Estimates for ideal, clean interfaces

estimated r²SCAN+rVV10 predicts that the cubic LaZn(110)/orthorhombic PtSi(101) interface has a work of separation W_sep of 2.9 J/m^2.
estimated r²SCAN+rVV10 gives I41/amd Mo2N(001) on I-42d CdSiAs2(101) (remark: this method failed a lab check: work of separation) a work of separation W_sep of 1.5 J/m^2.
estimated r²SCAN+rVV10 gives the orthorhombic Ag₅SbS₄(010)/rhombohedral Bi₂Te₃(0001) interface a work of separation W_sep of 0.3 J/m^2.
estimated r²SCAN+rVV10 gives the tetragonal WO₃(001)/cubic Rb₃AuO(100) interface a work of separation W_sep of 1 J/m^2.
estimated r²SCAN+rVV10 predicts that Ni(001) deposited on anti-anatase-structured Mo₂N(100) (remark: this method has passed no lab check, and failed one on pairs that react) has a work of separation W_sep of 3.9 J/m^2.
estimated r²SCAN+rVV10 predicts that the hexagonal MoN(11-20)/rhombohedral ZnPtF₆(01-12) interface (remark: this method failed a lab check: work of separation) has a work of separation W_sep of 2.9 J/m^2.
estimated r²SCAN+rVV10 gives the cubic LaS(100)/body-centered tetragonal In(101) interface a work of separation W_sep of 1.2 J/m^2.
estimated r²SCAN+rVV10 gives the D0a TaNi₃(010)/rutile RuO₂(100) interface a work of separation W_sep of 4 J/m^2.